| Formula | Space group | Case | Functional | Remark | Result |
|---|---|---|---|---|---|
| amorphous La48Si35Ir17 oxide | - | - | ML-r²SCAN+rVV10 | a learned potential made the glass | Young's modulus 76 GPa |
| InGaAs (In content 50%)/InAlAs (In content 68.75%) heterojunction (substrate: InSb(001)) | - | - | ML-HSE06 + SOC | this method failed a lab check | hole barrier from the first layer into the second 0.21 eV |
| Pt₃Ni₂O₈ | No. 15 | - | ML-r2SCAN | - | shear modulus 57 GPa |
| BaTi2O5 | C2 | (10-1) surface | ML-r2SCAN | - | surface energy 0.95 J/m2 |
| CrZr₅Sb₂ | No. 140 | - | ML-r2SCAN | - | plasma frequency 2.29 eV |
| Ba2CuZnO2Se2 | P3m1 | - | ML-r2SCAN | - | predicted band gap 0.00 eV |
| Mo-Cu-Si glass (18 at.% Cu and 6 at.% Si, balance Mo) | - | - | ML-r2SCAN | a learned potential made the glass; the modulus is about 15% above a fully relaxed glass's | Young's modulus 166 GPa |
| Be2Pd2I9Br | R-3m | - | ML-r²SCANh | - | static dielectric constant 8.5 |